formula, symmetry, functional, predicted VBM–CBM gap [eV]
triclinic CaBeSiAg2S5, P-1, ML-optB86b-vdW, 1.81
tetragonal Sr2CBi, I-42d, ML-r²SCAN, 0.00
CaGaNiAs2, P3, ML-r²SCAN, 0.00
Mn2BeAs2, P42/nmc, ML-r²SCAN, 0.40
tetragonal SnTi15Sr8Ba8O48, I4mm, ML-r2SCANh, 3.16
monoclinic Fe3LaO6, Pc, ML-r2SCAN+U, 2.14
hexagonal Fe6TaAs4, P-6m2, ML-r²SCAN, 0.00
Sr3Be2P2O2, P-6m2, ML-r2SCAN+rVV10, 1.57